| Crystal | Symmetry | Functional | Result |
|---|---|---|---|
| YRh4Ag | F-43m | ML-r2SCAN | orientation-averaged linear expansion coefficient α(300 K) 10.2 10⁻⁶/K |
| Hf5Zr15B2Cl6 | Cm | ML-r2SCAN, quasi-harmonic to first order | α_V/3 at 300 K (r2SCAN) 8.7 10⁻⁶/K |
| Hf₈Si₅P₄S | Imm2 | ML-r2SCAN, quasi-harmonic to first order | α_V/3 at 300 K (r2SCAN) 7.8 10⁻⁶/K |
| CoPd2 | Cmce | ML-r2SCAN | orientation-averaged linear expansion coefficient α(300 K) 13.4 10⁻⁶/K |
| BGaSb₂ | Cm | ML-r2SCAN+rVV10 | orientation-averaged linear expansion coefficient α(300 K) 5.8 10⁻⁶/K |
| Rh₂Ru₂SnMgC₄ | P6̄m2 | ML-r2SCAN, quasi-harmonic to first order | α_V/3 at 300 K (r2SCAN) 7.7 10⁻⁶/K |
| Sc₃Mn₅Si₃B₆Pd₆ | Pc | ML-r2SCAN, quasi-harmonic to first order | α_V/3 at 300 K (r2SCAN) 10.6 10⁻⁶/K |
| Li7Nb12O24 | P-1 | ML-r2SCAN, quasi-harmonic to first order | α_V/3 at 300 K (r2SCAN) 8.7 10⁻⁶/K |
| Sn₄VMg | I4/mcm | ML-r2SCAN | orientation-averaged linear expansion coefficient α(300 K) 18.4 10⁻⁶/K |
| Mg5Hf3N2 | P-3m1 | ML-r2SCAN, quasi-harmonic to first order | α_V/3 at 300 K (r2SCAN) 11.7 10⁻⁶/K |
| Co₃FeAl₂C₂ | P6₃/mmc | ML-r2SCAN, quasi-harmonic to first order | α_V/3 at 300 K (r2SCAN) 8.8 10⁻⁶/K |
| ordered Si₆.₁₂₅Ge₀.₈₇₅N | R3m | ML-r2SCAN | orientation-averaged linear expansion coefficient α(300 K) 3.6 10⁻⁶/K |
| Zr₆Er₃Si₇C₄ | C2/m | ML-r2SCAN, quasi-harmonic to first order | α_V/3 at 300 K (r2SCAN) 7.4 10⁻⁶/K |
| Mo₄GeCaC₂ | P1̄ | ML-r2SCAN, quasi-harmonic to first order | α_V/3 at 300 K (r2SCAN) 7.1 10⁻⁶/K |
| ZrTiVO6 | P2/c | ML-r2SCAN | orientation-averaged linear expansion coefficient α(300 K) 7.0 10⁻⁶/K |
| Li6MgO4 | C2/c | ML-r2SCAN, quasi-harmonic to first order | α_V/3 at 300 K (r2SCAN) 18.3 10⁻⁶/K |